A fitted model's guesses for real and hypothetical materials.

We ran ML-HSE06 with spin–orbit coupling on Al₀.₂₅Ga₀.₇₅As₀.₇₅P₀.₂₅/GaP₀.₁₂₅As₀.₈₇₅ on GaAs(001) (remark: this method failed a lab check) and found that its ΔE_v (Al₀.₂₅Ga₀.₇₅As₀.₇₅P₀.₂₅ relative to GaAs₀.₈₇₅P₀.₁₂₅) is -0.18 eV.
When BaScBSe₄ in C2/m is calculated with ML-r2SCAN+rVV10, the conduction-band effective mass is 0.90 m_e.